* CSiS4 in I-4, Cr on C's site, in the growth that favours it most: ML-r2SCAN with HSE06 band edges (remark: further charges may be stable) formation energy with the Fermi level at midgap 1.48 eV
* MgZn2Te3 in Cc, interstitial H, in the growth that favours it most: ML-r2SCAN+rVV10 with HSE06 band edges (remark: further charges may be stable) formation energy with the Fermi level at midgap 1.87 eV
* hexagonal Al5C3N in P63/mmc, No. 194, point defect Na_i: an ML model of the study of a defect (r2SCAN, against HSE06's band edges) (remark: further charges may be stable) defect formation enthalpy at mid-gap E_F under the growth conditions most favourable to the defect 2.91 eV
* CdGaAsSe in P3m1, Li on Cd's site: an ML model of the study of a defect (r2SCAN, against HSE06's band edges) (remark: further charges may be stable) defect formation enthalpy at mid-gap E_F under the growth conditions most favourable to the defect 0.43 eV
* monoclinic Y2MgPdO6 in P21/c, No. 14, point defect Lu_Pd: an ML model of the study of a defect (r2SCAN, against HSE06's band edges, with one trapped carrier's self-interaction removed) (remark: further charges may be stable) defect formation enthalpy at mid-gap E_F under the growth conditions most favourable to the defect 1.46 eV
* orthorhombic ordered Hg0.25Zn0.75Se in Pmn21, No. 31, point defect Nd_Zn: an ML model of the study of a defect (r2SCAN+rVV10, against HSE06's band edges) (remark: further charges may be stable) defect formation enthalpy at mid-gap E_F under the growth conditions most favourable to the defect 1.29 eV
* KCaF3 in Pnma, interstitial H, in the growth that favours it most: ML-r2SCAN with HSE06 band edges (remark: further charges may be stable) formation energy with the Fermi level at midgap 1.17 eV
* Bi14MoO24 in P1, interstitial B: an ML model of the study of a defect (r2SCAN, against HSE06's band edges) (remark: further charges may be stable) defect formation enthalpy at mid-gap E_F under the growth conditions most favourable to the defect 0.47 eV
* monoclinic SrTaF7 in P21/m, No. 11, point defect La_Sr, under the most favorable growth conditions for the defect: ML-r2SCAN with HSE06 band edges (remark: further charges may be stable) formation energy with the Fermi level at midgap -2.09 eV
* SmIO5 in C2/c, I on Sm's site, in the growth that favours it most: ML-r2SCAN with HSE06 band edges (remark: further charges may be stable) formation energy with the Fermi level at midgap 1.30 eV
* ZrMn2SeS3 in P4122, Zr on Se's site, in the growth that favours it most: ML-r2SCAN+rVV10 with HSE06 band edges (remark: further charges may be stable) formation energy with the Fermi level at midgap 1.79 eV
* orthorhombic SnTiS4 in P21212, No. 18, point defect F_i: an ML model of the study of a defect (r2SCAN, against HSE06's band edges) (remark: further charges may be stable) defect formation enthalpy at mid-gap E_F under the growth conditions most favourable to the defect 1.21 eV
* tetragonal CsGeTe2 in I-42d, No. 122, point defect Bi_Te: an ML model of the study of a defect (r2SCAN+rVV10, against HSE06's band edges) (remark: further charges may be stable) defect formation enthalpy at mid-gap E_F under the growth conditions most favourable to the defect 1.06 eV
* Ag2CdSiSe2S2 in C2, N on S's site: an ML model of the study of a defect (r2SCAN, against HSE06's band edges) (remark: further charges may be stable) defect formation enthalpy at mid-gap E_F under the growth conditions most favourable to the defect 2.68 eV
* tetragonal LuVO4 in I41/a, No. 88, point defect H_i, under the most favorable growth conditions for the defect: ML-r2SCAN with HSE06 band edges (remark: further charges may be stable) formation energy with the Fermi level at midgap 0.37 eV
* Hf3ZrO8 in I-42m, Nb on Hf's site, in the growth that favours it most: ML-r2SCAN with HSE06 band edges (remark: further charges may be stable) formation energy with the Fermi level at midgap 0.04 eV